Crystal, Symmetry, System, Method, Remark, Formation energy at the VBM for charge state -1 [eV]
Ca2SiS4, Pnma, "Li on Ca's site, in the growth that favours it most", ML-r2SCAN with HSE06 band edges, further charges may be stable, 2.08
hexagonal CuCaP, P6_3/mmc, "H interstitial (H_i), in the growth limit that most favours this defect", ML-r2SCAN+rVV10 with HSE06 band edges, further charges may be stable, 0.83